Estimates, from a fitted model

Columns: ML-estimated atomic volume [Å³]; ML-estimated bulk modulus B [GPa]; ML-estimated melting temperature T_m [K]; ML-estimated hardness [GPa]
Cs4TaCoC8Cl3O8: 20.7 23 930 2.53
SrV27SnMo3Rh: 14.77 160 1700 6.3
Na4MgC6S5.5Ag0.5N6: 19.49 15 560 1.35
La3InBr3 (I4_132, No. 214): 33.4 39 1300 1.97
In2Si2Tb: 22.6 72 1200 3.42
KCoH2OF4: 12.04 26 670 2.05
GeRb8N2OF6: 22.0 28 860 1.53
Ba2InBiTe5: 36.3 32 1100 1.51
NaH6ClO7: 9.88 23 410 0.74
Ce2Ge3Ni: 21.4 80 1600 4.30
LaNi0.5Pd0.27Pt0.18Co0.05O3: 12.26 170 1800 8.2
RbMoSe3 (P63mc): 28.4 21 970 1.50
Rb2In2Bi2Se7: 31.7 21 960 0.99
Cr0.5In0.5NaSe2: 22.7 43 1100 1.85
Sr3Fe22: 14.63 100 1500 5.1
LaAl2Rh (R-3m, No. 166): 19.85 90 1600 5.5
Si2Mo2Ir: 13.97 240 2100 11.8
Sr2AlCO3Cl5: 20.7 35 930 1.62
Ba7Nb4Cl2O15: 18.71 64 2000 3.97
CsP2WS8: 26.2 15 900 1.77
SrGe13: 21.7 63 840 5.4
GeNa6SO8: 12.87 51 1100 2.45
ordered Rb0.5Li0.5BiO2: 18.04 31 1000 2.51
Li2TlPtCl7: 23.3 20 610 1.00
Rb2Na4Pd3N12O24 (P2_1/c, No. 14): 13.98 25 590 1.33
IrZn2: 15.32 140 1300 4.33
K9Sc2Hg3F21: 17.13 41 980 1.41
PtCI3Br3: 33.7 11 450 0.95
ordered Zn0.5Cd1.5OBr2: 23.4 30 950 1.14
H7Sn6SClO4: 16.86 21 560 1.45
Sr3MgH2N2: 17.34 55 1300 4.49
Rb2ZnN4C4: 23.4 15 460 1.11